Output of a DFT surrogate for materials that may not exist

At the ML model of a dielectric-dependent hybrid + spin-orbit coupling level, LaScO3/YLuO3 on Sr0.5Pb0.5Hf0.5Sn0.5O3(001) (remark: this method failed a lab check) shows a band offset CBM(YLuO₃) − CBM(LaScO₃) of 0.48 eV. According to ML-r2SCAN+rVV10 with HSE06 band edges, trigonal BaMg₂Bi₂(0001) on an orthorhombic magnesium tetraboride (101) substrate has a band offset VBM(BaMg₂Bi₂) − VBM(MgB₄) of -0.28 eV. According to ML-r2SCAN with HSE06 band edges, Mg on Ga's site in GaAlP2 (P-4m2) (remark: further charges may be stable) has a trap level Et − Ev (0/-1) of 0.05 eV. According to ML-r2SCAN with HSE06 band edges, a Zr-on-Bi substitution (Zr_Bi) in bismuth(III) oxide (Pccn, orthorhombic) (remark: further charges may be stable) has a trap level Et − Ev (+1/0) of 3.17 eV. According to ML-r2SCAN on a learned potential's paths, Cu vacancy (Vac_Cu) diffusion in copper diphosphide (P4₃2₁2, tetragonal) (ion charge: 2, path: the easiest) has a migration energy of 0.92 eV. At the ML-r2SCAN+rVV10 with HSE06 band edges level, the orthorhombic Y₃Ge₅(001)/rhombohedral indium monoselenide (0001) interface (remark: this method failed a lab check) shows a Schottky barrier height for electrons of -0.05 eV. At the ML-r2SCAN+rVV10 level, In3N (Pm-3m) shows a predicted energy band gap of 0.00 eV. According to ML-DFT-HSE06, Be on Ga's site in AgBe2GaSe4 (I-42m) (remark: further charges may be stable) has a trap level Et − Ev (+1/0) of 0.02 eV. At the ML-DFT-r2SCAN level, ZrBi/zinc sulfide (001) shows a specific interface energy γi of -0.06 J/m2. At the ML-DFT-HSE06 level, BiAgOTe (P4/nmm, tetragonal) shows a predicted energy band gap of 0.67 eV. At the ML-r2SCAN+rVV10 level, ZrIO₄H (Pbcm, orthorhombic) shows a hole mass of 2.51 mₑ. At the ML-r2SCAN with HSE06 band edges level, vanadium disilicide/O-terminated diamond(110) (remark: this method failed a lab check) shows a Schottky barrier height for electrons of 3.04 eV. According to ML-DFT-r2SCAN, MgZr3C (Pm-3m) has a formation energy of -0.39 eV per atom. At the ML-DFT-r2SCAN level, a dilute Ir solute in W (Pm-3n) shows a solution energy E_sol (elemental solute reference) of -0.27 eV. According to ML-DFT-r2SCAN, Mg₂Th₃ (P4/mbm, tetragonal) has a predicted energy band gap of 0.00 eV. At the ML-DFT-r2SCAN level, glassy Zr₀.₅₅Hf₀.₃Ge₀.₁Ti₀.₀₅O₀.₅₁₁N₀.₉₉₂ (remark: a learned potential made the glass) shows a static relative permittivity εr of 27.6.